Surrogate-model predictions

4H-SiC in P63mc, Cl on C's site next to Sb on C's site / surrogate HSE06 (remark: shallow levels aren't counted) / +2/+1 level, VBM-referenced 2.26 eV
θ-Al2O3, nearest-neighbor pair of a Ni_i interstitial and substitutional La on the Al sublattice / estimated HSE06 (remark: shallow levels aren't counted) / (+1/0) level measured from the valence band maximum 3.68 eV
monoclinic HfO2, extra, interstitial nickel atom beside a vacancy on the oxygen site / ML-HSE06 (remark: shallow levels aren't counted) / transition level above valence band (0/-1) 4.98 eV